# Surrogate-model predictions for known or invented materials

When the (103) surface of Pt2SnH2 [I4/mmm] is calculated with ML-r2SCAN, the ΔE_ads(NH3) at the r²SCAN level is -0.90 eV.